## amorphous Ta54Sn46 oxide
ML-r2SCAN+rVV10 results
remark: a learned potential made the glass
density: 7.23 g/cm³

## GdMg2UO4 (space group P-3)
ML-r²SCAN results
predicted band gap: 0.00 eV

## amorphous (Sc2O3)0.277(SiO2)0.423(Al2O3)0.182(TiO2)0.117
ML-r²SCAN results
remark: a learned potential made the glass
formation energy: -3.26 eV/atom

## Cu2NbGe (space group P4/mmm)
ML-r²SCAN results
plasma frequency: 4.70 eV

## K3Fe2Cl9 (space group P-3m1), iron diffusing interstitially, ion charge: 1, path: the easiest
ML-r2SCAN+U+rVV10 on a learned potential's paths results
migration barrier: 1.06 eV

## amorphous SiO2/HfO2 interface modified by an oxide layer of 50 at.% B and 50 at.% Mg on a cation basis
ML-r²SCAN results
remark: a learned potential made the glass; this method failed a lab check; the HfO2 is largely crystalline
threshold shift: -0.281 V

## Al0.25Ga0.75P/GaP on InP(110)
ML-HSE06 + spin-orbit coupling results
remark: this method failed a lab check
electron barrier from the first layer into the second: -0.08 eV

## CaSi on AlGaN2(0001)
ML-r²SCAN results
interface energy: 0.96 J/m²

## Ag alloyed with Y (T = 450 K)
ML-r²SCAN results
free energy of segregation to grain boundaries: -0.45 eV

## pyrochlore-type La2Zr2O7(110) grown on rhombohedral Bi2Te2Se(0001)
ML-r2SCAN+rVV10 with HSE06 band edges results
valence offset (film less substrate): -1.35 eV

## amorphous S59Sr15La13Ti13 oxide
ML-r²SCAN results
remark: a learned potential made the glass
predicted gap with tail states: 2.97 eV

## (100)-oriented B3GaP4 surface (space group P-43m), from the bulk band edges
ML-HSE results
ionization energy: 5.57 eV